Estimated by a model fitted to DFT

We ran ML-predicted r²SCAN+rVV10 on a RhSi(100)/NbIr(100) junction and found that its interfacial work of separation is 3.96 J/m2.

We ran ML-predicted r²SCAN+rVV10 on a MoP(0001)/SrSnO3(001) junction (remark: this method failed a lab check: work of separation) and found that its interfacial work of separation is 3.15 J/m2.

We ran ML-predicted r²SCAN+rVV10 on P-31m InSiTe3(0001) on P-3m1 Ge2Sb2Te5(0001) and found that its interfacial work of separation is 0.36 J/m2.

When Cmcm Pd3Te2(010) on I-42d MgGeP2(110) is calculated with ML-predicted r²SCAN+rVV10 (remark: this method failed a lab check: work of separation), the interfacial work of separation is 1.15 J/m2.

We ran ML-predicted r²SCAN+rVV10 on a Nb3Pt(100)/Mo3Ge(100) junction and found that its interfacial work of separation is 5.34 J/m2.

When a BaSiF6(11-20)/CsS(101) junction is calculated with ML-predicted r²SCAN+rVV10, the interfacial work of separation is 0.27 J/m2.

We ran ML-predicted r²SCAN+rVV10 on Fm-3m YSe(100) on Pm-3m ScAl3(100) and found that its interfacial work of separation is 1.81 J/m2.

We ran ML-predicted r²SCAN+rVV10 on a Pb2ZrTiO6(100) [perovskite (110)]/InGaP2(100) [zincblende (110)] junction and found that its interfacial work of separation is 1.12 J/m2.

We ran ML-predicted r²SCAN+rVV10 on a Cu3Au(100)/ZrOS(100) junction (remark: this method failed a lab check: work of separation) and found that its interfacial work of separation is 1.85 J/m2.

When a Nb(100)/LuIr2(100) junction is calculated with ML-predicted r²SCAN+rVV10, the interfacial work of separation is 5.17 J/m2.

When a Ba5Nb4O15(0001)/K3P(10-10) junction is calculated with ML-predicted r²SCAN+rVV10, the interfacial work of separation is 0.98 J/m2.

We ran ML-predicted r²SCAN+rVV10 on a Mg(0001)/KH(100) junction (remark: this method failed a lab check: work of separation) and found that its interfacial work of separation is 0.37 J/m2.

We ran ML-predicted r²SCAN+rVV10 on a CaIn2P2(0001)/AlP(110) junction and found that its interfacial work of separation is 1.37 J/m2.

When a Ga(100)/TiRe(110) junction is calculated with ML-predicted r²SCAN+rVV10, the interfacial work of separation is 3.69 J/m2.

When Fm-3m PrH2(110) on Pnma ZrPtGe(100) is calculated with ML-predicted r²SCAN+rVV10, the interfacial work of separation is 2.22 J/m2.

When an YAg(110)/In(110) junction is calculated with ML-predicted r²SCAN+rVV10, the interfacial work of separation is 1.93 J/m2.

When P-31m Ta2N(10-10) on Pm-3n Mo3Si(110) is calculated with ML-predicted r²SCAN+rVV10, the interfacial work of separation is 5.09 J/m2.

We ran ML-predicted r²SCAN+rVV10 on a SrMg(110)/BaZnF4(010) junction (remark: this method failed a lab check: work of separation) and found that its interfacial work of separation is 0.8 J/m2.

We ran ML-predicted r²SCAN+rVV10 on Ibam SiS2(110) on F-43m ZnS(100) and found that its interfacial work of separation is 0.2 J/m2.

We ran ML-predicted r²SCAN+rVV10 on an Al(100)/NaScO2(10-14) junction (remark: this method failed a lab check: work of separation) and found that its interfacial work of separation is 0.68 J/m2.

When a Nb4O5(100)/MgSb2O6(001) junction is calculated with ML-predicted r²SCAN+rVV10 (remark: this method failed a lab check: work of separation), the interfacial work of separation is 5.57 J/m2.

We ran ML-predicted r²SCAN+rVV10 on a Fe3O4(110)/Hf2S(0001) junction and found that its interfacial work of separation is 3.72 J/m2.

When a ThNi2(0001)/ScTaO4(010) junction is calculated with ML-predicted r²SCAN+rVV10 (remark: this method failed a lab check: work of separation), the interfacial work of separation is 1.24 J/m2.

When a Ca2SnO4(101)/SiO2(100) (P41212) junction is calculated with ML-predicted r²SCAN+rVV10, the interfacial work of separation is 2.89 J/m2.